Read every value below as a machine-learned estimate of what the stated method would give, not as a calculation or measurement. Some random noise has been added.

Based on surrogate DFT-HSE06, the binding energy (positive if they attract) (between neutral defects) for a nearest-neighbor O_{Si}–Ta_{i} pair in diamond cubic silicon is estimated at 1.88 eV.
Question: For the complex formed by a ruthenium interstitial and a platinum interstitial in zinc blende Si₀.₅Ge₀.₅ (ordered alloy structure), what is the association energy (positive means attraction) for neutral defects in surrogate DFT-HSE06? Answer: about 1.1 eV.
In this work, the trapping energy (energy released when the neutral cluster binds one more neutral interstitial) for an interstitial chromium atom attached to the ZnV complex in silicon (Si) at the surrogate DFT-HSE06 level is 2.7 eV.
System: the N_Si-Cd_Si associate in zinc-blende SiGe (F-43m, alloy in an ordered configuration); functional: surrogate DFT-HSE06; pairing energy for neutral pair from neutral constituents (energy released on pairing): 1.4 eV.
Surrogate DFT-HSE06 total binding energy (energy released on assembling the neutral cluster from isolated neutral defects) for a single SiN3V defect in diamond-cubic Ge: 4.9 eV.
Property: incremental interstitial binding energy; system: the aluminum interstitial trapped by a vacancy with four Sb on neighbouring lattice sites in diamond-cubic Ge (Fd-3m) (remark: all defects neutral); surrogate DFT-HSE06 value: 2.7 eV.
In surrogate DFT-HSE06, the binding energy (positive if they attract) (between neutral defects) associated with Te on Si's site next to interstitial Cl in diamond cubic Si (Fd-3m) is 0.0 eV.
Our surrogate DFT-HSE06 estimate of the neutral-interstitial binding energy for the complex formed when one carbon atom in an interstitial position joins the Ge4V cluster in diamond cubic Si (Fd-3m) is about 5.3 eV.
In surrogate DFT-HSE06, the binding energy (positive if they attract) (between neutral defects) associated with substitutional O paired with substitutional Be in diamond cubic elemental silicon is 1.9 eV.
Within the surrogate DFT-HSE06 approximation, the stepwise interstitial binding energy for the complex formed when cobalt at an interstitial site joins the SnV complex in diamond cubic Si (Fd-3m) (remark: all defects neutral) takes the value 3.2 eV.
Surrogate DFT-HSE06 puts the total cluster binding energy for a single In3BV defect in diamond-cubic germanium (Fd3̄m) (remark: all defects neutral) at 2.9 eV.
The binding energy (positive if they attract) (between neutral defects) that surrogate DFT-HSE06 assigns to the O_Ge–O_Ge center in Ge is about 1.1 eV.
With exchange and correlation described by surrogate DFT-HSE06, the total association energy (energy released when the vacancy and all dopants come together, all species neutral) for a cluster of two Mg and one Al substituted next to a vacancy in diamond-cubic Ge (Fd-3m) is 2.85 eV.
